Machine-learning estimates for known or invented materials.

crystal	space group	theory	result
Ra3Cl2F4	P-1, triclinic	ML-DFT (r2SCAN)	high-frequency dielectric constant ε∞ 2.66
tin molybdenum oxide (SnMo5O16)	P2, monoclinic	ML-r²SCAN+U and HSE06	high-frequency dielectric constant ε∞ 4.94
CoGeNb2O8	C2/m, monoclinic	ML-hybrid DFT (HSE06)	high-frequency dielectric constant ε∞ 5.07
Sr16V8O31	P1	ML-hybrid DFT (HSE06)	high-frequency dielectric constant ε∞ 4.81
GeO	Cmce, orthorhombic	ML-DFT (r2SCAN)	high-frequency dielectric constant ε∞ (r2SCAN) 6.14
Y2Bi4O8Te	I4/mmm, tetragonal	ML-DFT (r2SCAN)	high-frequency dielectric constant ε∞ 7.81
sodium calcium indium sulfide (NaCa2InS4)	Cm, monoclinic	ML-hybrid DFT (HSE06)	high-frequency dielectric constant ε∞ 4.56
Mg2Be12ZnO15	P21/c	ML-DFT (r2SCAN)	high-frequency dielectric constant ε∞ (r2SCAN) 2.98